# Estimates from a network trained on simulations (not first-principles results)

## Ba2CaBi2 [Cmc21, orthorhombic], Co_Ca
ML-r2SCAN+rVV10 with HSE06 band edges results
remark: further charges may be stable
trap level E_t − E_v (-/0): 0.84 eV

## K2GaAlS4 [I-4, tetragonal], Cl_S
ML-DFT-HSE06 results
remark: further charges may be stable
trap level E_t − E_v (-/0): 3.10 eV

## CsUO2(NO3)3 [R-3c, rhombohedral], Sr_Cs
ML-r2SCAN with HSE06 band edges results
remark: further charges may be stable
trap level E_t − E_v (-/0): 4.66 eV

## Cd4TeSeS2 [I-42m, tetragonal], Sc_Cd
ML-DFT-HSE06 results
remark: further charges may be stable
trap level E_t − E_v (-/0): 2.00 eV

## Mg2SnGeN4 [Pmn21], Sc on Ge's site
ML-r2SCAN with HSE06 band edges results
remark: further charges may be stable
trap level E_t − E_v (-/0): 0.79 eV

## Zn3O(SO4)2 [P21/m, monoclinic], N_O
ML-DD-RSH-CAM results
remark: further charges may be stable
trap level E_t − E_v (-/0): 3.59 eV

## Sc2Ge2Te5 [C2/m, monoclinic], Br_Te
ML-DFT-HSE06 results
remark: further charges may be stable
trap level E_t − E_v (-/0): 0.75 eV

## P [P-1, triclinic], O_P
ML-r2SCAN+rVV10 with HSE06 band edges results
remark: further charges may be stable
trap level E_t − E_v (-/0): 1.53 eV